Within ML-r²SCAN, the (Mg_Cu + Cu_Mg) defect complex in Cu2MgO3 [Cc] (charge: 0) is found to have an energy required to interchange two atoms on nearby lattice sites of 0.27 eV.
The (Al_Ca + Ca_Al) defect complex in CaAl2S4 (calcium thioaluminate) [Fd-3m] (charge: 0) was studied in ML-r²SCAN, where its energy required to interchange two atoms on nearby lattice sites equals 0.84 eV.
The (Pb_Zn + Zn_Pb) defect complex in ZnPb4S5 [P3] (charge: 0) was studied in ML-r2SCAN+rVV10, where its energy required to interchange two atoms on nearby lattice sites equals 0.92 eV.
The (As_Sn + Sn_As) defect complex in SnAsS [P213] (charge: 0) was studied in ML-r²SCAN, where its energy required to interchange two atoms on nearby lattice sites equals 0.77 eV.
Within ML-r2SCAN+rVV10, the (As_Si + Si_As) defect complex in Si7GeBi12As16 [C2] (charge: 0) is found to have an energy required to interchange two atoms on nearby lattice sites of 0.81 eV.
The (Ca_Si + Si_Ca) defect complex in Ca2SiO4 (calcium orthosilicate) [Pbca] (charge: 0) was studied in ML-r²SCAN, where its energy required to interchange two atoms on nearby lattice sites equals 5.26 eV.
The (As_Se + Se_As) defect complex in As2Se3 (arsenic(III) selenide) [C2/m] (charge: 0) was studied in ML-r2SCAN+rVV10, where its energy required to interchange two atoms on nearby lattice sites equals 1.28 eV.
The (Th_Te + Te_Th) defect complex in ThBaTe3 [Pnma] (charge: 0) was studied in ML-r2SCAN+rVV10, where its energy required to interchange two atoms on nearby lattice sites equals 5.67 eV.
Cu and Bi on each other's sites in Cu2BiGe [Fm-3m] (charge: 0) was studied in ML-r²SCAN, where its energy required to interchange two atoms on nearby lattice sites equals 0.96 eV.
Co and Si on each other's sites in CaCoSi [P4/nmm] (charge: 0) was studied in ML-r2SCAN+rVV10, where its energy required to interchange two atoms on nearby lattice sites equals 3.08 eV.
The (Au_Zr + Zr_Au) defect complex in ZrAu3Ba6 [P21/m] (charge: 0) was studied in ML-r²SCAN, where its energy required to interchange two atoms on nearby lattice sites equals 0.56 eV.
The (Sn_Nb + Nb_Sn) defect complex in Sn6Nb6Y [Immm] (charge: 0) was studied in ML-r²SCAN, where its energy required to interchange two atoms on nearby lattice sites equals 2.60 eV.
The (Ba_Cd + Cd_Ba) defect complex in CdBa2Te3 [Ibam] (charge: 0) was studied in ML-r2SCAN+rVV10, where its energy required to interchange two atoms on nearby lattice sites equals 2.48 eV.
The (B_Co + Co_B) defect complex in CoScB4 [Pbam] (charge: 0) was studied in ML-r²SCAN, where its energy required to interchange two atoms on nearby lattice sites equals 3.73 eV.
Mo and Zr on each other's sites in GdZr6MoO16 [P21] (charge: 0) was studied in ML-r²SCAN, where its energy required to interchange two atoms on nearby lattice sites equals 0.36 eV.
Se and Ga on each other's sites in Ga2SeS [Pmn21] (charge: 0) was studied in ML-r2SCAN+rVV10, where its energy required to interchange two atoms on nearby lattice sites equals 4.29 eV.